{"compound": "SrMg4", "space_group": "I-4m2", "method": "ML-r²SCAN", "solar-weighted absorptance of an optically thick sample [%]": 20}
{"compound": "MnGaNiGe5", "space_group": "P-3m1", "method": "ML-r²SCAN", "elastic stiffness constant C12 [GPa]": 58}